Approximate values from a learned model for known or invented materials:

Cu₃KRe₆S₈Te₃ (space group R3c, #161) | ML-r²SCAN | shear modulus G 16.1 GPa
C₈H₁₅F₆O₂P (space group P2₁/m, #11) | ML-r²SCAN+rVV10 | mh* 10.9 m₀
In₃Sc₂Se₆Y (space group C2/m, #12), selenium-site nitrogen (N_Se) | ML-r²SCAN+rVV10 with HSE06 band edges (remark: further charges may be stable) | (0/-) level relative to the valence band maximum 0.00 eV
Al₅O₃P₃ (space group Pmm2, #25) | ML-r²SCAN | Tr(κL)/3 of the isotopically pure material at 300 K (BTE, r2SCAN functional) 23.4 W/mK
InLaO₈W₂ (space group I4̄, #82) | ML-r²SCAN | mh* 2.79 m₀
Tl (0001)/tugarinovite-structured WO₂ (100) interface | ML-r²SCAN+rVV10 (remark: this method failed a lab check) | separation work 0.85 J/m²
CsH3AsO3F (space group P21/c) | ML-r²SCAN and r²SCAN+rVV10 | total (electronic + ionic) dielectric constant 5.46
ordered ZnSe₀.₈S₀.₂ (space group R3m, #160), zinc-site aluminum (Al_Zn) | ML-HSE (remark: further charges may be stable) | (+/0) level relative to the valence band maximum 2.45 eV
orthorhombic SiS₂ (100) deposited on cubic Mg₂Sn (111) | ML-r²SCAN+rVV10 (remark: this method failed a lab check) | ideal work of separation (W_sep) 0.22 J/m²
Al₀.₁₂₅Ga₀.₈₇₅As₀.₃₇₅Sb₀.₆₂₅–GaAs₀.₈₁₂₅P₀.₁₈₇₅ heterointerface on a (110) AlP₀.₈₁₂₅Sb₀.₁₈₇₅ substrate | ML-HSE06 + spin-orbit coupling (remark: this method failed a lab check) | VBO (Al₀.₁₂₅Ga₀.₈₇₅As₀.₃₇₅Sb₀.₆₂₅ relative to GaAs₀.₈₁₂₅P₀.₁₈₇₅) 0.90 eV
crystalline Zr3Mo on amorphous Al2O3 with 2 O/nm² between them | ML-r²SCAN (remark: a learned potential made the glass) | ideal work of separation with unrelaxed surfaces 3.29 J/m²
RuAl (110)/scheelite-structured SrMoO₄ (001) interface | ML-r²SCAN+rVV10 with HSE06 band edges | Schottky barrier Φn 0.94 eV
BaAuTmTe2Se (space group Imm2) | ML-r²SCAN+rVV10 | mh* 0.41 m₀
HfIr3 on c-BN(001) | ML-r²SCAN with HSE06 band edges (remark: this method failed a lab check) | Schottky barrier Φn 3.63 eV
AsGd (space group Fm3̄m, #225) | ML-r²SCAN+rVV10 | estimated energy band gap 0.00 eV
In₀.₅₆₂₅Ga₀.₄₃₇₅P–Hg₀.₁₂₅Mg₀.₈₇₅S heterointerface on a (001) GaP substrate | ML-HSE06 + spin-orbit coupling (remark: this method failed a lab check) | VBO (In₀.₅₆₂₅Ga₀.₄₃₇₅P relative to Hg₀.₁₂₅Mg₀.₈₇₅S) 1.63 eV
Hg2Cd3Se5 (space group C2) | ML-r²SCAN | r2SCAN electronic dielectric constant 8.7
AgO₅SmU (space group Pbca, #61) | ML-r²SCAN | total (electronic + ionic) dielectric constant 16.3
Ir₈Ni₃Pd₂Sn₄W (space group Cmcm, #63) | ML-r²SCAN (remark: without LO-TO splitting) | highest Γ-point phonon frequency 253 1/cm
Bi (0001)/β-NaFeO2-structured LiGaO₂ (010) interface | ML-r²SCAN+rVV10 with HSE06 band edges | Schottky barrier Φn 1.72 eV
a-La–B–Nb–Te–O (18.2 at.% La, 7.3 at.% B, 6.6 at.% Nb, 4.4 at.% Te and 63.5 at.% O) | ML-r²SCAN+rVV10 (remark: a learned potential made the glass) | density ρ 5.44 g cm⁻³
C₆Ga₂Zr₉ (space group P321, #150), (112̄1) facet | ML-r²SCAN | WF 3.51 eV
CaO₉Si₄ (space group P2₁, #4), silicon-site boron (B_Si) | ML-DD-RSH-CAM (remark: further charges may be stable) | (0/-) level relative to the valence band maximum 3.50 eV
ordered Hf₀.₅Zr₀.₅O₂ (space group P1̄, #2) | ML-r²SCAN | optical dielectric constant 4.71
BeGa₂Te₄ (space group I4̄, #82), (101) facet, from the bulk band edges | ML-r²SCAN | ionization energy 5.46 eV
AuF₄Pt (space group P3̄m1, #164) | ML-r²SCAN+rVV10 | estimated energy band gap 0.00 eV
BaLaPd₅Si₂ (space group P3̄, #147) | ML-r²SCAN | shear modulus G 24.4 GPa
NbOSSc (space group P1, #1), (134̄) facet | ML-r²SCAN+rVV10 | WF 3.46 eV
YAu2Zn2 (space group I4/mmm), (103) surface | ML-r²SCAN+rVV10 | surface energy σ 1.24 J/m²
AgLi₃Ni₂S₃Se (space group Ibam, #72) | ML-r²SCAN+rVV10 (remark: without LO-TO splitting) | highest Γ-point phonon frequency 408 1/cm
Ba₇Ge₄Nb₆O₃₀ (space group P1̄, #2) | ML-r²SCANh | estimated energy band gap 4.22 eV
3C-SiC (001)–NbH₂ interface | ML-r²SCAN with HSE06 band edges (remark: this method failed a lab check) | Schottky barrier Φn 0.44 eV